Estimates, from a fitted model

# ML-estimated total thermal conductivity [W/mK]; ML-estimated heat of formation [eV/atom]; ML-estimated volume per atom [Å³]
Cr1.85CoPb0.15S4 2.73 -0.75 17.11
InGeSe3 1.47 -0.50 25.4
Li2Zn2SiO5 5.8 -2.44 10.84
dysprosium aluminum garnet (Dy3Al5O12) 9.2 -3.66 10.83
Ba(ReO4)2 1.79 -2.05 16.40
ScAgAs2Se5 0.84 -0.60 23.8
Pr2Gd2Er2Si6O21 2.05 -3.55 12.94
RbBaF3 1.89 -3.64 22.0
Zn2SnSiAs4 4.20 -0.26 23.2
orthorhombic Sr(ORb)Br [Pnma] 1.46 -2.43 26.6
Cd0.49Sr0.51H2 1.97 -0.29 13.37
Sr2SnS3 1.06 -1.75 26.4
NbPO 8.5 -1.74 13.23
Na2Al2PdSe6 1.08 -0.93 25.3
La0.5Gd0.5Fe4P12 8.0 -0.60 14.15
Ba3Bi4S9 0.69 -1.13 27.8